ML estimates for known or invented materials (not simulated directly).

Compound  Symmetry  System  Method  Ionization potential [eV]
Sn2O2(SeO3)  Aem2  (011) surface, from the bulk band edges  ML-DFT-HSE06  6.24
Li2MgSiO4  P21/c  (10-1) surface, from the bulk band edges  ML-DFT-HSE06  7.28
SrSi(AsO4)2  No. 12  (100) face, from the bulk band edges  ML-DFT-r2SCAN  9.49
Ga2PbO5  No. 63  (001) face, from the bulk band edges  ML-DFT-HSE06  7.51
RbBiF6  R-3  (01-12) surface, from the bulk band edges  ML-DFT-HSE06  11.44
thallium metaborate  No. 148  (3-1-21) face, from the bulk band edges  ML-DFT-r2SCAN  5.51
NaHg2AlTe4  No. 121  (001) face, from the bulk band edges  ML-r2SCAN+rVV10  5.32
BiIr2AlS6  No. 11  (10-1) face, from the bulk band edges  ML-r2SCAN+rVV10  5.13
Bi2MoO6  No. 136  (120) face, from the bulk band edges  ML-DFT-r2SCAN  5.87
barium calcium niobate  No. 2  (010) face, from the bulk band edges  ML-DFT-HSE06  5.69
NaAc2US6  No. 146  (10-17) face, from the bulk band edges  ML-DFT-HSE06  5.88
Sr5Cr3O12F  No. 173  (11-20) face, from the bulk band edges  ML-DFT-HSE06  4.49